Machine-learning estimates, not calculations

surrogate r2SCAN+rVV10 run on orthorhombic ditungsten carbide (010) on cubic LaRu2 (111) finished: W_sep = 3.9 J m⁻²
surrogate r2SCAN+rVV10 run on cubic YPt3 (111) on hexagonal Ti2AlN (0001) finished: W_sep = 5.2 J m⁻²
surrogate r2SCAN+rVV10 run on orthorhombic cobalt monoboride (210) on cubic BaMoO3 (100) finished: W_sep = 2.3 J m⁻²
surrogate r2SCAN+rVV10 run on Pnma CaSnO3(100) on F-43m LiZnP(110) finished: W_sep = 1.5 J m⁻²
surrogate r2SCAN+rVV10 run on tetragonal praseodymium oxybromide (001) on hexagonal CaIn2P2 (0001) finished: W_sep = 0.5 J m⁻²
surrogate r2SCAN+rVV10 run on orthorhombic iridium monosilicide (101) on orthorhombic Cu3Al (001) finished: W_sep = 3.2 J m⁻²
surrogate r2SCAN+rVV10 run on cubic lutetium stannate (110) on monoclinic indium niobate (110) finished: W_sep = 1.6 J m⁻²
surrogate r2SCAN+rVV10 run on hexagonal Ti2InN (0001) on hexagonal potassium bismuthide (10-10) (remark: this method failed a lab check: work of separation) finished: W_sep = 1.1 J m⁻²
surrogate r2SCAN+rVV10 run on cubic niobium carbide (100) on tetragonal yttrium tetraboride (001) finished: W_sep = 2.3 J m⁻²
surrogate r2SCAN+rVV10 run on hexagonal niobium diboride (11-20) on cubic niobium nitride (100) finished: W_sep = 2.6 J m⁻²
surrogate r2SCAN+rVV10 run on cubic LaPd3 (100) on tetragonal Cu2ZnGeTe4 (001) (remark: this method failed a lab check: work of separation) finished: W_sep = 2.4 J m⁻²
surrogate r2SCAN+rVV10 run on cubic PtIn2 (110) on rhombohedral strontium orthovanadate (01-12) (remark: this method failed a lab check: work of separation) finished: W_sep = 0.7 J m⁻²
surrogate r2SCAN+rVV10 run on lithium metasilicate (100) (lithium metasilicate structure)/AgMg (110) interface (remark: this method failed a lab check: a work of adhesion's change between two substrates) finished: W_sep = 0.5 J m⁻²
surrogate r2SCAN+rVV10 run on rhombohedral PtTe (0001) on hexagonal ThIr5 (0001) finished: W_sep = 2.3 J m⁻²
surrogate r2SCAN+rVV10 run on orthorhombic zirconium digermanide (001) on cubic scandium antimonide (100) finished: W_sep = 1.2 J m⁻²
surrogate r2SCAN+rVV10 run on tetragonal Hf5Te4 (110) on tungsten (110) [Im-3m] finished: W_sep = 2.5 J m⁻²